Machine-learning estimates, not calculations

{"formula": "interface between Cd (0001) and SiO2 (0001) (quartz type)", "xc": "estimated r2SCAN+rVV10", "remark": "this method failed a lab check: a work of adhesion's change between two substrates", "ideal work of separation (W_sep) [J/m²]": 0.23}
{"formula": "tetragonal CuAu (001)/MoSi2-type TaNi2 (112)", "xc": "estimated r2SCAN+rVV10", "separation work [J/m²]": 4.1}
{"formula": "fcc Al (100)/cubic Rb2S (111)", "xc": "estimated r2SCAN+rVV10", "remark": "this method failed a lab check: work of separation", "separation work [J/m²]": 0.26}
{"formula": "rhombohedral Ni3C (11-23)/tetragonal YSi2 (103)", "xc": "estimated r2SCAN+rVV10", "separation work [J/m²]": 3.41}
{"formula": "B2 VTc (100)/tetragonal PbTiO3 (100)", "xc": "estimated r2SCAN+rVV10", "remark": "this method failed a lab check: work of separation", "separation work [J/m²]": 3.21}
{"formula": "cubic LaSb (100)/C15 ScNi2 (110)", "xc": "estimated r2SCAN+rVV10", "separation work [J/m²]": 2.25}
{"formula": "tetragonal NbTe4 (100)/tetragonal Zr2Si (001)", "xc": "estimated r2SCAN+rVV10", "separation work [J/m²]": 2.93}
{"formula": "hexagonal VP (10-10)/tetragonal WB (112)", "xc": "estimated r2SCAN+rVV10", "separation work [J/m²]": 2.77}
{"formula": "hexagonal La (0001)/tetragonal SnO (001)", "xc": "estimated r2SCAN+rVV10", "remark": "this method failed a lab check: work of separation", "separation work [J/m²]": 0.93}
{"formula": "bcc Nb (100)/orthorhombic PdSe2 (001)", "xc": "estimated r2SCAN+rVV10", "remark": "this method failed a lab check: work of separation", "separation work [J/m²]": 3.53}
{"formula": "tetragonal CuAlS2 (110)/cubic CdS (110)", "xc": "estimated r2SCAN+rVV10", "separation work [J/m²]": 0.52}
{"formula": "hexagonal Ta2GaC (0001)/cubic YZn (110)", "xc": "estimated r2SCAN+rVV10", "separation work [J/m²]": 3.48}
{"formula": "hexagonal TaB2 (10-11)/trigonal Ti2O (0001)", "xc": "estimated r2SCAN+rVV10", "separation work [J/m²]": 4.92}
{"formula": "bcc V (110)/tetragonal CoGa3 (100)", "xc": "estimated r2SCAN+rVV10", "separation work [J/m²]": 3.73}
{"formula": "tetragonal NbPd3 (112)/monoclinic HfS3 (001)", "xc": "estimated r2SCAN+rVV10", "remark": "this method failed a lab check: work of separation", "separation work [J/m²]": 1.43}
{"formula": "interface between Pd (001) and Ti-terminated 211 MAX-type Ti2AlC (0001)", "xc": "estimated r2SCAN+rVV10", "remark": "this method has passed no lab check, and failed one on pairs that react", "ideal work of separation (W_sep) [J/m²]": 5.84}
{"formula": "cubic LuPd (100)/monoclinic CuAl (11-2)", "xc": "estimated r2SCAN+rVV10", "separation work [J/m²]": 3.02}
{"formula": "fcc Ag (110)/AlB2-type YbSi2 (11-20)", "xc": "estimated r2SCAN+rVV10", "separation work [J/m²]": 1.72}
{"formula": "Pm-3m NbO(100) on Pm-3m TiTc(100)", "xc": "estimated r2SCAN+rVV10", "separation work [J/m²]": 6.96}
{"formula": "fcc Au (110)/orthorhombic FeAl3Si2 (001)", "xc": "estimated r2SCAN+rVV10", "separation work [J/m²]": 3.42}
{"formula": "orthorhombic Pd2B (010)/hexagonal YCu5 (10-10)", "xc": "estimated r2SCAN+rVV10", "separation work [J/m²]": 3.05}
{"formula": "Pmmn Ag3Sn(100) on Pm-3m PrB6(111)", "xc": "estimated r2SCAN+rVV10", "separation work [J/m²]": 1.28}
{"formula": "trigonal Tm2O2S (0001)/orthorhombic SrCaSi (001)", "xc": "estimated r2SCAN+rVV10", "separation work [J/m²]": 1.13}
{"formula": "P63/mmc Ti2AlN(0001) on Cmcm Hf3AlN(001)", "xc": "estimated r2SCAN+rVV10", "separation work [J/m²]": 3.94}
{"formula": "interface between Ba (110) and Ti-terminated 312 MAX-type Ti3AlC2 (0001)", "xc": "estimated r2SCAN+rVV10", "remark": "this method has passed no lab check, and failed one on pairs that react", "ideal work of separation (W_sep) [J/m²]": 1.71}
{"formula": "CsCl-type TmTl (100)/HfO2 (010) (Pbca)", "xc": "estimated r2SCAN+rVV10", "remark": "this method failed a lab check: work of separation", "separation work [J/m²]": 3.03}
{"formula": "rock-salt InTe (111)/orthorhombic YGe3 (001)", "xc": "estimated r2SCAN+rVV10", "separation work [J/m²]": 1.03}
{"formula": "I4/mmm ZrAl3(001) on Immm K2PtS2(011)", "xc": "estimated r2SCAN+rVV10", "remark": "this method failed a lab check: work of separation", "separation work [J/m²]": 0.39}
{"formula": "tetragonal Zr9S2 (001)/cubic V3Si (100)", "xc": "estimated r2SCAN+rVV10", "separation work [J/m²]": 3.96}
{"formula": "monoclinic MoO2 (010)/body-centered tetragonal In (101)", "xc": "estimated r2SCAN+rVV10", "separation work [J/m²]": 0.71}
{"formula": "WC-type ZrTe (10-10)/cubic Si (110)", "xc": "estimated r2SCAN+rVV10", "remark": "this method failed a lab check: work of separation", "separation work [J/m²]": 0.89}
{"formula": "rhombohedral MoB2 (10-14)/Td-TaIrTe4 (001)", "xc": "estimated r2SCAN+rVV10", "separation work [J/m²]": 0.89}